La2O7Si2 (space group Fd-3m, cubic) by ML-r²SCAN → estimated least direct gap slope with log volume -4.61 eV
BaSe (space group Cc, monoclinic) by ML-r2SCAN+rVV10 → estimated least direct gap slope with log volume 1.62 eV
GaGePt2Ti2 (space group I-42d, tetragonal) by ML-r²SCAN → estimated least direct gap slope with log volume -0.43 eV
HfO4S (space group Cc, monoclinic) by ML-r²SCAN → estimated least direct gap slope with log volume -1.20 eV
AlBaLaMgO6 (space group C2/m, monoclinic) by ML-r²SCAN → estimated least direct gap slope with log volume -1.24 eV
B2Ca3CoFe2O11 (space group P2_1/c, monoclinic) by ML-r2SCAN+U → estimated least direct gap slope with log volume 0.37 eV
ThVO4Cl (space group C2/m) by ML-r²SCAN → estimated least direct gap slope with log volume -0.96 eV
Ca4La4LiN8Na3 (space group P-1, triclinic) by ML-r²SCAN → estimated least direct gap slope with log volume -0.69 eV
AgAl3Sb2Se2 (space group P-4m2, tetragonal) by ML-r²SCAN → estimated least direct gap slope with log volume -2.44 eV
CrFe3N4O16 (space group C2, monoclinic) by ML-r2SCAN+U → estimated least direct gap slope with log volume -0.84 eV
Ag7LaO12 (space group Im-3, cubic) by ML-r²SCAN → estimated least direct gap slope with log volume -0.95 eV
NdO8P2Rb3 (space group P2_1/m, monoclinic) by ML-r²SCAN (remark: 4f levels left out) → estimated least direct gap slope with log volume -3.89 eV